Formula	Symmetry	System	Theory	Remark	(0/1-) level relative to the valence band maximum [eV]
InAlAs2	P-4m2	Cr on In's site	ML-HSE06 hybrid DFT	further charges may be stable	0.70
C6H11N2O4P	C2221	point defect O_i	ML-HSE06 hybrid DFT	further charges may be stable	3.48
Ti5Si4N6O9	P4/nbm	point defect N_i	ML-DD-RSH-CAM	further charges may be stable	2.10
PtS2 (platinum disulfide)	R-3m	point defect N_S	ML-HSE06 hybrid DFT	further charges may be stable	1.42
CaZnCu2SiS5	P21/c	point defect Ga_Si	ML-r²SCAN+rVV10 with HSE06 band edges	further charges may be stable	0.29
Ag2Ga2Te3S	C2	point defect Vac_S	ML-DD-RSH-CAM	further charges may be stable	1.17
Y3IrO6	R-3	point defect N_O	ML-r²SCAN with HSE06 band edges	further charges may be stable	0.95
Mo3O2S4	Cm	N on O's site	ML-r²SCAN with HSE06 band edges	further charges may be stable	0.23
Mg2BeZnTe4	I-42m	Li on Mg's site	ML-r²SCAN+rVV10 with HSE06 band edges	further charges may be stable	0.37
BS (boron monosulfide)	P63/mmc	point defect F_S	ML-HSE06 hybrid DFT	further charges may be stable	2.05
AgInCr4Se8	F-43m	point defect Vac_Cr	ML-DD-RSH-CAM	further charges may be stable	0.55
CuMgGe3N5	P2221	point defect Rh_Cu	ML-DD-RSH-CAM	further charges may be stable	3.06
Cr2VBO6	Pnma	point defect Va_Cr	ML-r²SCAN with HSE06 band edges	further charges may be stable	1.45
MgGe2O5	P-1	point defect Al_Ge	ML-HSE06 hybrid DFT	further charges may be stable	1.02
Au2O(SO3)2	Pba2	point defect N_O	ML-r²SCAN+rVV10 with HSE06 band edges	further charges may be stable	1.97
ordered GeTe0.5Se0.5	Pm	point defect Zn_Ge	ML-r²SCAN+rVV10 with HSE06 band edges	further charges may be stable	0.30
ordered Mg0.5Zn0.5Te	P-4m2	point defect N_Te	ML-HSE06 hybrid DFT	further charges may be stable	0.16
BaAgAsO4	Cmcm	point defect Sn_As	ML-DD-RSH-CAM	further charges may be stable	2.40
Rb2Ga2O(PO4)2	Pmn21	point defect Ga_Rb	ML-r²SCAN with HSE06 band edges	further charges may be stable	4.88
Ac2Ti2O7	C2/m	point defect Cl_O	ML-HSE06 hybrid DFT	further charges may be stable	5.03
L-Mg2NF	-	point defect S_F	ML-r²SCAN with HSE06 band edges	further charges may be stable	1.17
Cu2MgPS4	P1	S vacancy	ML-HSE06 hybrid DFT	further charges may be stable	1.89
YTaO4 (yttrium tantalate)	C2/c	point defect W_Ta	ML-r²SCAN with HSE06 band edges	further charges may be stable	4.60
PtSi3As2	P1	point defect Vac_As	ML-HSE06 hybrid DFT	further charges may be stable	0.41